Properties predicted by machine learning for real and hypothetical materials (not simulated directly):

Task: estimate the ML-DD-RSH-CAM result for a vacancy on the Ba sublattice in Ba2OS [Pmn21] (remark: further charges may be stable).
Answer: transition level above valence band (+1/0) 1.13 eV